Compound  Space group  Functional  Result
PdRh2Ga4  C2/m  ML-r2SCAN meta-GGA  N(E_F) with SOC 0.33 per eV per atom
monoclinic ordered Li0.2Cs0.8Cl  C2/m  ML-r2SCAN+rVV10  cohesive energy including spin-orbit coupling 3.4 eV per atom
rhombohedral ordered PdGa0.25Al0.75  R3  ML-r2SCAN meta-GGA  ν 0.32
HfTiReW4C6  R-3m  ML-r2SCAN meta-GGA  elastic tensor component C11 606 GPa